# Machine-learning estimates for known or invented materials (not simulated directly)

Task: estimate the ML-r2SCAN + spin-orbit coupling result for monoclinic C14H8Cl2O2 (P2/c).
Answer: conduction band spin splitting parameter α_c 0.0000 eV Å

Q: What does ML-r2SCAN + spin-orbit coupling give for tetragonal Mg3B7O13S (I-4c2)?
A: The conduction band spin splitting parameter α_c is 0.0001 eV Å.